Estimated by a model fitted to DFT

TiO2, H_i(-1), anatase by surrogate HSE06 → kinetic barrier to long-range diffusion 0.71 eV
BAs [F-43m], Cd substituting B and migrating via a B vacancy in charge state 0, zinc-blende by ML-estimated r2SCAN → migration barrier 3.64 eV
Ni [Fm-3m], B substituting Ni and migrating via a Ni vacancy, fcc by ML-r2SCAN → rate-limiting migration barrier 1.13 eV
AlAs [F-43m], O migration by the interstitial mechanism, zinc-blende, charge 0 by ML-estimated r2SCAN → diffusion barrier 2.06 eV